Values estimated by a neural network for possibly hypothetical materials:

Calculations on Ba2(CO3)F2 in I-4 with ML-r2SCAN yield a hole mass of 7.6 m_e. Calculations on a CaSi contact to GaN(0001) with ML-r²SCAN with HSE06 band edges (remark: this method failed a lab check) yield an electron barrier of 0.43 eV.